Surrogate-model predictions

Calculations on Cu3Au-type NbIr3(111) on cubic V3Si(100) with ML-r2SCAN+rVV10 yield an ideal work of separation of 5.4 J/m^2.
With ML-r2SCAN+rVV10, we obtain for Pnma NiSi(001) on P6/mmm YSi2(10-11) an ideal work of separation of 2.1 J/m^2.
With ML-r2SCAN+rVV10, we obtain for hexagonal LaCu2(10-10) on hexagonal Zn(10-10) an ideal work of separation of 2.2 J/m^2.
Calculations on antifluorite Ir2P(110) on ilmenite-type CaSnO3(0001) with ML-r2SCAN+rVV10 (remark: this method failed a lab check: work of separation) yield an ideal work of separation of 0.6 J/m^2.
Calculations on P63/mmc LiNbO2(0001) on P-3m1 SnS2(0001) with ML-r2SCAN+rVV10 yield an ideal work of separation of 0.9 J/m^2.
Calculations on Fm-3m Au(100) on Pm-3m Ni3Si(110) with ML-r2SCAN+rVV10 yield an ideal work of separation of 3.3 J/m^2.
Calculations on CrB-type TaB(010) on cubic ZnS(110) with ML-r2SCAN+rVV10 (remark: this method failed a lab check: work of separation) yield an ideal work of separation of 2.5 J/m^2.
Calculations on Fm-3m Au(100) on Pm-3m YPd3(100) with ML-r2SCAN+rVV10 yield an ideal work of separation of 3.6 J/m^2.
Calculations on monoclinic Ni3Sn4(100) on B2 NdCd(110) with ML-r2SCAN+rVV10 yield an ideal work of separation of 2.6 J/m^2.
Calculations on β-Mg2Si(110) on cubic TbNiSb(110) with ML-r2SCAN+rVV10 yield an ideal work of separation of 1.9 J/m^2.
With ML-r2SCAN+rVV10, we obtain for MAX-phase Ti2GaN(10-11) on hexagonal Nb2GaC(0001) an ideal work of separation of 4.2 J/m^2.
With ML-r2SCAN+rVV10, we obtain for Ccce AuSn4(001) on Fdd2 TiP2S6(100) (remark: this method failed a lab check: work of separation) an ideal work of separation of 0.3 J/m^2.
Calculations on Pmmn Cu3Sn(001) on P63/mmc MoSe2(0001) with ML-r2SCAN+rVV10 (remark: this method failed a lab check: work of separation) yield an ideal work of separation of 0.4 J/m^2.
With ML-r2SCAN+rVV10, we obtain for AlB2-type ThNi2(0001) on cubic YZn(110) an ideal work of separation of 3.7 J/m^2.
With ML-r2SCAN+rVV10, we obtain for TiSi2(010) [Cmcm] on hexagonal Nb3Te4(10-10) an ideal work of separation of 2 J/m^2.
Calculations on trigonal Zr5Te6(10-11) on cubic SrZrO3(110) with ML-r2SCAN+rVV10 (remark: this method failed a lab check: work of separation) yield an ideal work of separation of 1 J/m^2.
With ML-r2SCAN+rVV10, we obtain for tetragonal TaO2(100) on monoclinic MoO2(10-1) an ideal work of separation of 4 J/m^2.
With ML-r2SCAN+rVV10, we obtain for Ag(001) on MgWO4(−111) (wolframite structure) (remark: this method failed a lab check: a work of adhesion's change between two substrates) an ideal work of separation of 0.6 J/m^2.
With ML-r2SCAN+rVV10, we obtain for P42/nmc HgI2(001) on P-6m2 GaSe(0001) an ideal work of separation of 0.2 J/m^2.
With ML-r2SCAN+rVV10, we obtain for A15 Nb3Te(100) on α-Ti3SiC2(0001) an ideal work of separation of 4.2 J/m^2.
Calculations on Mo(110)/LiGaO2(010) (β-NaFeO2 structure) with ML-r2SCAN+rVV10 (remark: this method failed a lab check: a work of adhesion's change between two substrates) yield an ideal work of separation of 2.1 J/m^2.
Calculations on α-V3S(101) on monoclinic Ta2Te3(20-1) with ML-r2SCAN+rVV10 yield an ideal work of separation of 1.2 J/m^2.
With ML-r2SCAN+rVV10, we obtain for orthorhombic PbBr2(001) on trigonal Mg3Sb2(10-11) an ideal work of separation of 0.6 J/m^2.
With ML-r2SCAN+rVV10, we obtain for I4/mmm Pr2O2Te(103) on P-421m BaTe3(100) an ideal work of separation of 0.6 J/m^2.
With ML-r2SCAN+rVV10, we obtain for ζ-Fe2N-type W2C(111) on trigonal BeF2(10-10) (remark: this method failed a lab check: work of separation) an ideal work of separation of 1.1 J/m^2.
With ML-r2SCAN+rVV10, we obtain for Sr(001)/BaF2(111) (fluorite structure) (remark: this method failed a lab check: a work of adhesion's change between two substrates) an ideal work of separation of 0.5 J/m^2.
With ML-r2SCAN+rVV10, we obtain for P-3m1 Sc2C(0001) on Pnma NiSi(111) an ideal work of separation of 3.5 J/m^2.
Calculations on cubic NbO(110) on trigonal SiO2(10-11) with ML-r2SCAN+rVV10 (remark: this method failed a lab check: work of separation) yield an ideal work of separation of 2.6 J/m^2.
Calculations on P6222 TaGe2(10-11) on Fm-3m Pt(111) with ML-r2SCAN+rVV10 yield an ideal work of separation of 4 J/m^2.
Calculations on hexagonal Hf3Al3C5(0001) on orthorhombic PrScO3(100) with ML-r2SCAN+rVV10 (remark: this method failed a lab check: work of separation) yield an ideal work of separation of 2.2 J/m^2.
Calculations on orthorhombic MoP2(010) on cubic GeTe(110) with ML-r2SCAN+rVV10 (remark: this method failed a lab check: work of separation) yield an ideal work of separation of 0.6 J/m^2.
Calculations on P4/nmm ZrSiSe(001) on I-42d ZnGeAs2(100) with ML-r2SCAN+rVV10 (remark: this method failed a lab check: work of separation) yield an ideal work of separation of 0.2 J/m^2.